Compound  Method  Closest atomic contact across the interface [Å]
FePd(001)/HfSiO4(110) junction, fit 2  ML-r2SCAN+rVV10  2.00